Surrogate-model predictions

Compound  Theory  Remark  Work of interfacial separation [J m-2]
P63/mmc Sm(0001) on P212121 BaGeO3(001)  surrogate r2SCAN+rVV10  this method failed a lab check: work of separation  1.18
tetragonal Mo2N(100)/hexagonal TaB2(10-11) interface  surrogate r2SCAN+rVV10  -  3.1